These calculated values have been blurred a little, so none is exact.

We consider an yttrium–carbon defect pair (YZr–CO) in monoclinic ordered Hf0.5Zr0.5O2 (Pc, no. 7, ordered alloy phase) (remark: C_O–Y_Zr(+5) has rearranged away from the named sites; C_O–Y_Zr(+5) may not be converged; the host may rearrange around C_O–Y_Zr(+3)), for which the approximate HSE06 hybrid DFT (5+/3+) level's depth below the conduction band minimum is 2.75 eV.
For Ba3P4 (010) on top of CaPtO3 (010), the approximate r2SCAN+rVV10 with HSE06 band edges barrier height for electrons going from CaPtO3 to Ba3P4 is about -0.5 eV.
We report the approximate r2SCAN meta-GGA E_bind for Li_Mg (q = -1) + H_i (q = +1) -> (Li_Mg–H_i) (q = 0) (positive = bound) for a hydrogen–lithium defect pair (H_i–Li_Mg) in magnesium oxide as 1.01 eV.
Our approximate r2SCAN meta-GGA estimate of the (2+/+) level relative to the valence band maximum for a nitrogen–boron defect pair (NO–BSi) in α-quartz silica (remark: B_Si–N_O(+2) has rearranged away from the named sites; the host may rearrange around B_Si–N_O(+2)) is -1.24 eV.
In the approximate r2SCAN+rVV10 with HSE06 band edges description of tetragonal HfO2 (100) on top of FeSi (110), the barrier height for electrons going from FeSi to HfO2 is about 1.5 eV.
Question: For a rhenium–nitrogen defect pair (ReW–NS) in 2H-tungsten disulfide (P63/mmc, no. 194), what is the lowest calculated energy vs. the NN pair (charge 0, separation 3.96 Å) in approximate r2SCAN meta-GGA? Answer: about 0.0 eV.
